Read every value below as a machine-learned estimate of what the stated method would give, not as a calculation or measurement. Some random noise has been added.

For reference, the ML-predicted hybrid DFT (HSE06) binding energy (positive if they attract) (between neutral defects) for P on Ge's site next to interstitial Hf in diamond-cubic Ge (Fd-3m) is about 0.8 eV.
Question: For the P_Ge–Cr_Si complex in zinc-blende SiGe (ordered alloy), what is the binding energy of the complex (isolated defects minus complex) for neutral pair from neutral constituents in ML-predicted hybrid DFT (HSE06)? Answer: 2.1 eV.
We report the ML-predicted hybrid DFT (HSE06) binding energy of the added interstitial for the molybdenum interstitial held at a monovacancy with four P substituted in its first shell in elemental silicon-I (remark: all defects neutral) as about 1.83 eV.
For the interstitial trapping energy for a single carbon interstitial attached to a vacant site bordered by three Sn in substitutional positions in diamond-cubic Ge (Fd-3m) (remark: all defects neutral), the ML-predicted hybrid DFT (HSE06) value is 4.50 eV.
In the ML-predicted hybrid DFT (HSE06) description of a dopant-vacancy complex of composition Be2S2V in diamond cubic silicon (Fd$\bar{3}$m), the total binding energy (energy released on assembling the neutral cluster from isolated neutral defects) is 8.78 eV.
The table lists the ML-predicted hybrid DFT (HSE06) association energy for neutral defects (> 0 is attractive) for a F–Ni defect pair (F_Ge–Ni_Ge) in diamond-cubic germanium (Fd-3m, No. 227) as about 1.4 eV.
The ML-predicted hybrid DFT (HSE06) data give the binding energy (positive if they attract) (between neutral defects) for silicon-site lithium neighboring germanium-site arsenic in zincblende Si$_{0.5}$Ge$_{0.5}$ (atomically ordered alloy) as about 2.3 eV.
With ML-predicted hybrid DFT (HSE06), the binding energy E_b for neutral pair from neutral constituents (> 0 is attractive) for the Pd-Sb pair (Pd_Ge–Sb_Ge) in diamond-cubic germanium (Fd-3m) is 1.5 eV.
In the ML-predicted hybrid DFT (HSE06) description of In on Ge's site next to P on Si's site in zinc-blende SiGe (F-43m, an ordered alloy), the binding energy (positive if they attract) (between neutral defects) is 1.90 eV.
The ML-predicted hybrid DFT (HSE06) pair binding energy (positive = bound) for neutral defects for the selenium-hafnium pair (Se(Si)–Hf(Si)) in zinc-blende SiGe (ordered alloy phase) is 0.24 eV.
ML-predicted hybrid DFT (HSE06) predicts the binding energy (positive if they attract) (between neutral defects) for Y at the Si position next to Sn at the Si position in zinc-blende SiGe (chemically ordered alloy) to be 0.6 eV.
What does ML-predicted hybrid DFT (HSE06) give for the binding energy (positive if they attract) (between neutral defects) of interstitial Hf next to interstitial Li in zinc-blende SiGe (F-43m, an ordered alloy)? 1.1 eV.
